Estimated by a model fitted to DFT

[estimated r2SCAN+rVV10] Pm-3m SrHg(100) on P6/mmm TiB2(10-11): work of separation = 1.85 J m-2
[estimated r2SCAN+rVV10] Ir3Si(001) (I4/mcm) on top of Zr3GeO8(001) (I-42m) (remark: this method failed a lab check: work of separation): work of separation = 1.8 J m-2
[estimated r2SCAN+rVV10] Pnma CoB(110) on Pnma Pt2Ge3(001): work of separation = 2.93 J m-2
[estimated r2SCAN+rVV10] LiPd(10-10) (P-6m2) on top of TbMg(110) (Pm-3m): work of separation = 2.92 J m-2
[estimated r2SCAN+rVV10] Au(100) (Fm-3m) on top of Fe3O4(100) (Fd-3m): work of separation = 1.85 J m-2
[estimated r2SCAN+rVV10] Co(10-10) (P63/mmc) on top of YTaO4(010) (P2/c) (remark: this method failed a lab check: work of separation): work of separation = 0.89 J m-2
[estimated r2SCAN+rVV10] Ni3Sn4(001) (C2/m) on top of BaMoO4(001) (I41/a) (remark: this method failed a lab check: work of separation): work of separation = 0.57 J m-2
[estimated r2SCAN+rVV10] Co(10-10) (P63/mmc) on top of InP(111)B (F-43m) (remark: this method failed a lab check: work of separation): work of separation = 2.7 J m-2
[estimated r2SCAN+rVV10] TiN(100) (Fm-3m) on top of LaOCl(001) (P4/nmm) (remark: this method failed a lab check: work of separation): work of separation = 0.6 J m-2
[estimated r2SCAN+rVV10] Ar(110) (Fm-3m) on top of C(100) (Fd-3m): work of separation = 0.44 J m-2
[estimated r2SCAN+rVV10] YB6(110) (Pm-3m) on top of BAs(110) (F-43m) (remark: this method failed a lab check: work of separation): work of separation = 1.75 J m-2
[estimated r2SCAN+rVV10] HfSi2(010) (Cmcm) on top of YCu5(0001) (P6/mmm): work of separation = 3.48 J m-2
[estimated r2SCAN+rVV10] InP(110) (F-43m) on top of CaMg2Bi2(0001) (P-3m1): work of separation = 0.87 J m-2
[estimated r2SCAN+rVV10] Zn(0001) on B-ended Mo2B(001) (CuAl2 structure) (remark: this method has passed no lab check, and failed one on pairs that react): work of separation = 2.32 J m-2
[estimated r2SCAN+rVV10] Cr3C2(001) (Pnma) on top of CdF2(110) (Fm-3m) (remark: this method failed a lab check: work of separation): work of separation = 1.87 J m-2
[estimated r2SCAN+rVV10] Fm-3m Ir2P(111) on Amm2 BaTiO3(100) (remark: this method failed a lab check: work of separation): work of separation = 1.44 J m-2